# Approximate values from a learned model for real and hypothetical materials

P63cm YInO3(10-10) on Pnma LaYO3(100); ML-r2SCAN+rVV10 with HSE06 band edges; barrier height for holes going from YInO3 to LaYO3: -0.16 eV